A machine-learned model estimated all of the following values to approximate the stated functional; they are not calculations or measurements. Some random noise has been added.

Density functional theory with ML-estimated r2SCAN puts the work of adhesion (energy per area to part the interface into relaxed surfaces, leaving the impurity where the energy is lower) for Sr(111) in contact with anti-CdI2-type Ta2C(01-11) across an interface containing 4.3 B atoms per square nanometre (remark: not checked against measurements) at 2.4 J/m².
In the case of one Co atom in an interstitial position held at a dopant-vacancy complex of composition Be3V in germanium (remark: all defects neutral), the binding energy of the added interstitial from ML-estimated HSE06 is 1.55 eV.
ML-estimated HSE06 puts the binding energy (drop in energy from two distant neutral defects to one neutral pair) for the W interstitial and an extra B atom between lattice sites in adjacent positions in the zinc-blende CdTe lattice at 3.58 eV.
Turning to one Sb atom in place of a host Si atom adjacent to one Ge atom in place of a host Si atom in silicon (remark: all defects neutral), the ML-estimated HSE06 pairwise binding energy amounts to 0.4 eV.
With exchange and correlation described by ML-estimated r2SCAN, the film-substrate work of separation (including relaxation, with the impurity remaining on the surface where it is more stable) for the Ir(111)-on-Sr-ended SrHfO3(010) (orthorhombic perovskite structure) interface carrying O at a dose of 9.0e14 cm^-2 (remark: not checked against measurements) is 0.5 J/m2.
At the ML-estimated r2SCAN level, the dopant segregation energy (best interface site relative to the semiconductor interior, negative if the interface is preferred) for an extra C atom between lattice sites located at the Ge(001)/amorphous Ga2O3 boundary (remark: an idealized interface; a learned potential made the glass) is -1.6 eV.
With exchange and correlation described by ML-estimated r2SCAN, the segregation energy (best interface site versus semiconductor bulk, negative values favour pile-up) for one Ti atom in an interstitial position at the interface that Si(110) forms with TaGe2 (remark: an idealized interface) is -2.10 eV.
For the first-neighbour pair formed by one Zn atom in place of a host Si atom and one Ru atom in place of a host Si atom in orthorhombic Si2N2O, the neutral-state binding energy at the ML-estimated HSE06 level of theory is 2.54 eV.
This section concerns Al3Sc(111) in contact with delafossite-type PtCoO2(01-12) across an interface containing O impurities at 1.1e15 cm⁻² (remark: not checked against measurements), whose relaxed adhesion energy (work per area to split the interface, minimized over which surface keeps the impurity) in ML-estimated r2SCAN is about 1.7 J/m2.
ML-estimated HSE06 puts the binding energy (energy released when two neutral defects form a neutral pair) for substitutional Li adjacent to an interstitial Mo atom in Ge (Fd-3m) at about 2.4 eV.
Q: What is the ML-estimated r2SCAN interfacial segregation energy (energy at the preferred interface site, taking the semiconductor interior as zero) for substitutional Sb on the Si site in the interfacial region of TaGe2/Si(001) (remark: an idealized interface)? A: -0.6 eV.
The value we adopt for the ML-estimated r2SCAN+rVV10 work of separation of Ir(111) bonded to Ru-ended caesium chloride-type RuSi(111) with O at a dose of 6.8e14 cm^-2 in between (remark: this method has passed no lab check, and failed one on pairs that react) is about 2.06 J/m2.
Property: complex binding energy (sum of the two neutral formation energies minus that of the neutral pair); system: the 1NN complex of N occupying one Ge site with the Li-on-Ge substitution in SiGe, ordered as zinc blende (the real alloy is random); ML-estimated HSE06 value: about 1.4 eV.
This section concerns TaN-ended Ta2N(10-11) (ε-Fe2N structure) covered first with 11.3 atoms/nm² of S and then with Au(001) (remark: not checked against measurements), whose impurity-modified work of separation in ML-estimated r2SCAN is 0.59 J/m².
If you need the cluster binding energy (isolated neutral vacancy and dopants minus the neutral cluster) for a dopant-vacancy complex of composition NS3V in Si (Fd-3m), ML-estimated HSE06 gives 11.42 eV.
